Approximate values: calculated results with some random noise added.

Estimated pairing energy (> 0 is attractive) for neutral pair from neutral constituents for a tellurium–silicon defect pair (Te_Si–Siᵢ) in c-silicon (remark: the host may rearrange around Te_Si–Si_i(0)) (approximate HSE06): 2.71 eV.
Here the energy to move the dopant from the silicon interior to the Si₀.₅Ge₀.₅ interior for Mg in place of Ge or Si at the interface of Si0.5Ge0.5 on Si(001) (1.69×10¹⁴ per cm²) (remark: the alloy is an ordered stand-in) is given by approximate HSE06 as about -0.62 eV.
With exchange and correlation described by approximate HSE06 + spin-orbit coupling, the energy change on segregation from the bulk for P in a void on the film side of the a-Ti₀.₅₀(Si,Ge)0.50/Si₀.₅Ge₀.₅ interface (sample 14, site 1, coordinated by 1 Ti, 2 Ge and 4 Si) is 0.7 eV.
In this work, the pairing energy (> 0 is attractive) for neutral pair from neutral constituents for a hafnium–oxygen defect pair (Hf_Y–Oᵢ) in bixbyite yttrium oxide at the approximate HSE06 level is 3.1 eV.
What does approximate r2SCAN give for the ΔE_seg (deepest site) of La in the Co matrix (T = 650 K)? about -3.26 eV.
Based on approximate HSE06, the E_CBM - E(2+/+) for a carbon–lanthanum defect pair (C_Al–La_Al) in alpha-alumina is estimated at about 6.8 eV.
